Surrogate-model predictions

Within ML-r²SCAN+rVV10, Cu (111) (Fm-3m) on top of LaPd₃ (111) (Pm-3m) is found to have an interface separation energy of 2.79 J m⁻².